Rough figures, taken from calculations and perturbed at random

Within approximate HSE, the B_Si–P_Si complex in 4H-SiC [#186] is found to have a binding energy of the complex (EF at the CBM, positive = bound) of 0.77 eV.

The Ge_Ga–Mg_Ga complex in wurtzite GaN [#186] was studied in approximate HSE, where its binding energy of the complex (EF at the VBM, positive = bound) equals 0.22 eV.

The C_O–In_Hf complex in monoclinic HfO2 [#14] was studied in approximate HSE, where its binding energy of the complex ((C_O–In_Hf)⁰ formed from C_O⁺ + In_Hf⁻, positive = bound) equals 0.51 eV.

Within approximate HSE, Na on Zn's site next to interstitial Li in wurtzite ZnO [P63mc] (remark: a level of Na_Zn may be missing) is found to have a binding energy of the complex ((Na_Zn–Li_i)⁰ formed from Na_Zn⁻ + Li_i⁺, positive = bound) of 0.79 eV.